Estimates, from a fitted model

Each compound, then its ML-estimated elastic constant C33 [GPa]
YbP₀.₄As₀.₆O₄ = 273
C1 Se1 = 18.2
Cu2 Ge1 O10 Pt3 = 239
Ga₀.₈Sc₀.₂N = 301
Hf₀.₀₁₇₅Mg₀.₀₃₅Zr₀.₀₁₇₅Al₀.₉₃N = 336
CaNi2B2N = 244
rhodium mononitride (RhN) = 530
K3 Li1 O8 W2 = 52